1. Ca3Al4O8 (P-1, #2): ML-r²SCAN+U predicted band gap 2.09 eV
2. crystalline OsTiN2 electrode on Al2O3: ML-r2SCAN meta-GGA (remark: a learned potential made the glass) unrelaxed Wad 1.61 J/m²
3. amorphous Ta28Si25Sn24Zr23 oxide: ML-r²SCAN+rVV10 (remark: a learned potential made the glass) ΔE_form -2.83 eV per atom
4. Co3IrZnGa3 (R-3m, #166), (11-20)-oriented surface: ML-RPBE adsorption energy of CO calculated with the RPBE functional -1.86 eV